Estimates, from a fitted model

ML-estimated volume per atom [Å³ per atom]:
Ba2ZnH7NO8Se3 = 13.30
Hg2As3Cl = 24.5
PdBr9N = 30.7
CrH5K5BrNO2 = 17.75
NaCd2AsO4 = 14.34
Rb6Sm2SnB4O13 = 16.46
Li7Ti4N3OMn = 11.61
P6_3 RbSi2V3O12 = 13.45
TaSbF10 = 15.27
KBaF3 = 20.4
CuGe0.02H2Pb1.98I2BrO2 = 21.8
Cs3.5Rb1.5Mo21Se23 = 24.6
SrBaBi2 = 39.0
Sr2HP = 25.3
Pna2_1 Ca3RuO7 = 12.69
In8ZnH7Cl2Se = 19.56
P4/mnc La2Sn5Ag3 = 24.7
CrH9Cl3N3 = 11.35
I4_1/a CsIrF5 = 17.73
LiGdS2 = 20.9
Ca2TeO3F2 = 14.77
EuGa2Pd5 = 16.26
NaEu2Ge3 = 25.9
Ta3Cl7 = 22.5
NdAl9Mn4Si6 = 14.95
Te6FeSb2 = 29.2
Sm3CuGeS7 = 21.0
P-6 Ce2Co3Sb7Au9 = 20.5
Yb2NiIr2Ru10 = 15.00
VMo16O44 = 15.04
Ge0.2B1.8Au = 11.13
Sr2La3Si3O12F = 13.98